These calculated values have been blurred a little, so none is exact

[approximate hybrid DFT (HSE06)] monoclinic HfO2 (space group P21/c), Sn on Hf's site next to Zr on Hf's site: association energy (energy cost of separating the pair) for neutral defects = -0.01 eV
[approximate hybrid DFT (HSE06)] alpha-quartz SiO2 (space group P3221), Ga_Si-H_i pair: association energy (energy cost of separating the pair) for neutral defects = 6 eV
[approximate DFT (r2SCAN)] Al2O3 (space group R-3c), Au migration by the interstitial mechanism, corundum, charge +1: migration energy (E_m) for three-dimensional transport = 1.61 eV
[approximate hybrid DFT (HSE06)] zinc-blende GaAs, Ga_As-N_As pair: association energy (energy cost of separating the pair) for Fermi energy at mid-gap = 0.32 eV
[approximate hybrid DFT (HSE06)] β-Si3N4, P_Si-Ti_Si pair: association energy (energy cost of separating the pair) for P_Si^+ + Ti_Si^- ⇌ (P_Si–Ti_Si)^0 = 1 eV
[approximate hybrid DFT (HSE06)] hafnon (HfSiO4), F_O-P_Si pair: charge-state transition level (0/4-) under the CBM = 1.21 eV
[approximate DFT (r2SCAN)] tetragonal ZrO2 (space group P42/nmc), vacancy-mediated Y diffusion on the Zr sublattice, -5 charge state (remark: r2SCAN's barrier changed by -0.88 eV from the smaller supercell to the larger, so it may not be converged in the cell's size; The guest and the vacancy have formal charges of one sign, so they may repel, and be kept together only by the definition; With this defect the whole of the smaller supercell can distort from the tetragonal structure, and fall in r2SCAN by 0.9 eV; The lowest form's or the saddle's largest moves, in the smaller cell and then in HSE06, add up to over 0.8 Å, so HSE06's value is less sure): migration barrier within the (0 0 1) plane = 3.19 eV
[approximate DFT (r2SCAN)] Pt (space group Fm-3m), Ge migration by the vacancy mechanism, fcc, on Pt's site, paired with a vacancy of Pt: migration energy (E_m) for three-dimensional transport = 0.58 eV
[approximate hybrid DFT (HSE06)] beta-Ga2O3, Va_Ga-H_i pair (remark: v_Ga–H_i can rearrange into a lower defect): charge-state transition level (-/2-) referenced to the VBM = 1.87 eV
[approximate hybrid DFT (HSE06)] Si2N2O (space group Cmc21), B on Si's site next to N on O's site: charge-state transition level (-/2-) referenced to the VBM = 3.58 eV
[approximate hybrid DFT (HSE06)] zinc-blende InP (space group F-43m), Cd_In-Sn_In pair: association energy (energy cost of separating the pair) for neutral defects = 1.76 eV
[approximate hybrid DFT (HSE06)] Cu2O (space group Pn-3m), vacancy of Cu next to interstitial H (remark: the host may rearrange around v_Cu(0)): association energy (energy cost of separating the pair) for Fermi energy at the valence band edge = 2.25 eV
[approximate hybrid DFT (HSE06)] c-In2O3, Si_In-O_i pair: charge-state transition level (+/-) under the CBM = 0.55 eV
[approximate hybrid DFT (HSE06)] rhombohedral YOF (space group R-3m), Si_i diffusion, neutral (remark: In r2SCAN a form with the displaced host atom further from the guest, or the host further rearranged, lies up to 0.4 eV below the lowest compact form; In r2SCAN the search met a form with two or more host atoms on other elements' sites, 1.7 eV under the path's top): migration barrier within the (0 0 1) plane = 1.01 eV
[approximate hybrid DFT (HSE06)] HfZrO4 (space group Pc), Ga on Hf's site next to interstitial H, an ordered alloy: charge-state transition level (+/0) referenced to the VBM = 0.65 eV
[approximate hybrid DFT (HSE06)] wurtzite GaN (space group P63mc), Mn_Ga-F_i pair (remark: Mn_Ga–F_i can rearrange into a lower defect; F_i can rearrange into a lower defect): association energy (energy cost of separating the pair) for Mn_Ga^+ + F_i^+ ⇌ (Mn_Ga–F_i)^2+ = 0.99 eV
[approximate DFT (r2SCAN)] bixbyite Sc2O3 (space group Ia-3), Ti_i diffusion, +4 charge state (remark: r2SCAN's barrier changed by -0.44 eV from the smaller supercell to the larger, so it may not be converged in the cell's size; In r2SCAN a form with the displaced host atom further from the guest, or the host further rearranged, lies up to 0.1 eV below the lowest compact form): migration energy (E_m) for three-dimensional transport = 1.57 eV
[approximate hybrid DFT (HSE06)] zircon (ZrSiO4), Al_Si-Al_Si pair: association energy (energy cost of separating the pair) for Al_Si^0 + Al_Si^0 ⇌ (Al_Si–Al_Si)^0 = 1.16 eV
[approximate hybrid DFT (HSE06)] diamond-cubic Ge, Ga_Ge-Sn_Ge pair: association energy (energy cost of separating the pair) for Fermi energy at the valence band edge = -0.19 eV
[approximate hybrid DFT (HSE06)] wurtzite AlN (space group P63mc), Zr on Al's site next to interstitial H: charge-state transition level (0/-) referenced to the VBM = 5.32 eV
[approximate hybrid DFT (HSE06)] GeO2 (space group P3121), C migration by the vacancy mechanism, α-quartz, on O's site, paired with a vacancy of O, charge 0, unpaired electrons: 2: migration energy (E_m) for three-dimensional transport = 2.57 eV
[approximate hybrid DFT (HSE06)] diamond cubic Si (space group Fd-3m), Bi on Si's site next to interstitial Cl: association energy (energy cost of separating the pair) for Bi_Si^0 + Cl_i^0 ⇌ (Bi_Si–Cl_i)^0 = 0.83 eV
[approximate hybrid DFT (HSE06)] zinc-blende BN (space group F-43m), Zr_i diffusion, +2 charge state: migration energy (E_m) for three-dimensional transport = 3.45 eV
[approximate DFT (r2SCAN)] zinc-blende AlAs (space group F-43m), vacancy-mediated Mg diffusion on the Al sublattice, -4 charge state (remark: The guest and the vacancy have formal charges of one sign, so they may repel, and be kept together only by the definition; In r2SCAN a form with the empty site further from the guest, or the host further rearranged, lies up to 0.3 eV below the lowest compact form; The r2SCAN search in 216 sites also met a path whose top is at only about 1.5 eV): migration energy (E_m) for three-dimensional transport = 1.8 eV
[approximate DFT (r2SCAN)] zinc-blende ZnS (space group F-43m), Sn_i diffusion, neutral (remark: The lowest form's or the saddle's largest moves, in the smaller cell and then in HSE06, add up to over 0.8 Å, so HSE06's value is less sure): migration energy (E_m) for three-dimensional transport = 0.54 eV
[approximate hybrid DFT (HSE06)] ordered zinc-blende Si0.5Ge0.5 (space group F-43m), interstitial vanadium diffusion, neutral, unpaired electrons: 1 (remark: If the spin changes on the way, to 5 unpaired electrons, the barrier in r2SCAN could be as low as 0.89 eV; If the spin changes on the way, to 5 unpaired electrons, the barrier in HSE06 could be as low as 0.68 eV; If the spin changes on the way, to 3 unpaired electrons, the barrier in r2SCAN could be as low as 1.07 eV; If the spin changes on the way, to 3 unpaired electrons, the barrier in HSE06 could be as low as 0.86 eV): migration energy (E_m) for three-dimensional transport = 1.68 eV
[approximate hybrid DFT (HSE06)] cubic Y2O3, Al_Y-F_O pair: association energy (energy cost of separating the pair) for Al_Y^0 + F_O^0 ⇌ (Al_Y–F_O)^0 = 0.98 eV
[approximate DFT (r2SCAN)] fluorite-type CoSi2 (space group Fm-3m), vacancy-mediated Pt diffusion on the Co sublattice: migration energy (E_m) for three-dimensional transport = 2.86 eV
[approximate hybrid DFT (HSE06)] cubic diamond (C), Al_C-Ge_C pair: association energy (energy cost of separating the pair) for neutral defects = -0.62 eV
[approximate hybrid DFT (HSE06)] antiferrodistortive TiSrO3, La_Sr-Mg_Ti pair (remark: sensitive to the host's soft mode; the perfect host can distort, which the reference lacks; the host may rearrange around La_Sr–Mg_Ti(+1)): charge-state transition level (+/-) referenced to the VBM = 0.83 eV
[approximate hybrid DFT (HSE06)] 4H-SiC, As_Si-Cl_C pair: charge-state transition level (+/0) referenced to the VBM = 2.73 eV